Machine-learning estimates for known or invented materials

| Compound | Method | Remark | Result |
|---|---|---|---|
| HgCdO2(11-1) (C2/m)/ZrO2(11-1) (P21/c) stack | ML-r²SCAN+rVV10 with HSE06 band edges | - | valence-band edge of HgCdO2 above that of ZrO2 0.57 eV |
| GeTe(110) (Fm-3m)/RbSmSe2(10-14) (R-3m) stack | ML-r²SCAN+rVV10 with HSE06 band edges | 4f levels left out | valence-band edge of GeTe above that of RbSmSe2 1.32 eV |